Crystal  Space group  Case  Functional  Remark  Result
InxAl1−xSb (x = 0.0625)/In0.0625Ga0.9375As0.4375Sb0.5625 heterojunction grown on GaSb(001)  -  -  ML-HSE06+SOC  this method failed a lab check  barrier height for holes going from In0.0625Al0.9375Sb to In0.0625Ga0.9375As0.4375Sb0.5625 -0.28 eV
amorphous hafnium germanium oxide (Hf0.61Ge0.39O2)  -  -  ML-r2SCAN with HSE06's shift  a learned potential made the glass; this method failed a lab check  predicted optical band gap (Tauc) 5.18 eV
AgCa2AlSe4  I-42m  Al_Ca defect, at the allowed chemical potentials that minimize its formation energy  ML-r2SCAN+rVV10 with HSE06 band edges  further charges may be stable  defect formation enthalpy with the Fermi energy at midgap 1.28 eV
V2AlCr6  R-3  -  ML-r²SCAN  -  ΔHf 0.02 eV atom⁻¹